Estimated by a model fitted to DFT

| compound | functional | remark | work of separation [J/m²] |
|---|---|---|---|
| film of cubic YIr2(100) on hexagonal MnAs(10-10) | ML-predicted r2SCAN+rVV10 | - | 2.82 |
| film of hexagonal Cd(10-10) on monoclinic Nb2Se(001) | ML-predicted r2SCAN+rVV10 | - | 0.96 |
| film of orthorhombic Pd3Te2(021) on cubic Ge(111) | ML-predicted r2SCAN+rVV10 | this method failed a lab check: work of separation | 1.94 |
| film of tetragonal Ba2TiSi2O8(100) on rhombohedral CdCl2(0001) | ML-predicted r2SCAN+rVV10 | - | 0.36 |
| Im-3m Nb(110) on R-3m Bi2Te3(0001) | ML-predicted r2SCAN+rVV10 | this method failed a lab check: work of separation | 2.11 |
| film of cubic HfB12(111) on orthorhombic ZrGe2(010) | ML-predicted r2SCAN+rVV10 | - | 4.08 |
| film of cubic ErSb(100) on tetragonal CdZnTe2(112) [zincblende (110)] | ML-predicted r2SCAN+rVV10 | this method failed a lab check: work of separation | 0.51 |
| film of MgCu2-type HfMo2(100) on B2 NdZn(100) | ML-predicted r2SCAN+rVV10 | - | 3.93 |
| film of hexagonal TaB2(10-12) on body-centered cubic Li(110) | ML-predicted r2SCAN+rVV10 | - | 2.58 |
| Pm-3m YAg(111) on Pnma SrCaGe(100) | ML-predicted r2SCAN+rVV10 | this method failed a lab check: work of separation | 1.39 |
| Fd-3m YNi2(110) on P-4m2 AlGaAs2(100) [zincblende (110)] | ML-predicted r2SCAN+rVV10 | this method failed a lab check: work of separation | 2.54 |
| film of B32 LiGa(100) on defect chalcopyrite ZnIn2Te4(001) | ML-predicted r2SCAN+rVV10 | this method failed a lab check: work of separation | 1.21 |
| film of hexagonal Pt2Ge(11-21) on monoclinic AlNbO4(20-1) | ML-predicted r2SCAN+rVV10 | this method failed a lab check: work of separation | 0.66 |
| P42/mnm Ti2N(111) on P-6m2 MoC(10-10) | ML-predicted r2SCAN+rVV10 | - | 5.25 |
| P63/mmc Zn(0001) on Im-3m Li(100) | ML-predicted r2SCAN+rVV10 | - | 1.32 |
| Re(0001) on YAlO3(100) (orthorhombic perovskite structure) | ML-predicted r2SCAN+rVV10 | this method failed a lab check: a work of adhesion's change between two substrates | 1.6 |
| film of cubic TiIr3(100) on anti-ThCr2Si2-type Gd2BiO2(001) | ML-predicted r2SCAN+rVV10 | - | 4.01 |
| Pbca HfO2(010) on F-43m LiZnN(110) | ML-predicted r2SCAN+rVV10 | - | 1.13 |
| film of B1 LiH(100) on defect chalcopyrite ZnAl2Se4(100) | ML-predicted r2SCAN+rVV10 | - | 0.24 |
| Pt(111)/YTaO4(010) stack | ML-predicted r2SCAN+rVV10 | this method failed a lab check: a work of adhesion's change between two substrates | 0.87 |
| film of cubic HfN(100) on orthorhombic SrSn(001) | ML-predicted r2SCAN+rVV10 | - | 1.11 |
| film of cubic Si(111) on quartz-type AlAsO4(0001) | ML-predicted r2SCAN+rVV10 | - | 1.73 |
| film of hexagonal WN(0001) on cubic MgAl2O4(111) | ML-predicted r2SCAN+rVV10 | this method failed a lab check: work of separation | 3.09 |
| Im-3m Fe(111) on P-3m1 CaMg2N2(0001) | ML-predicted r2SCAN+rVV10 | this method failed a lab check: work of separation | 1.51 |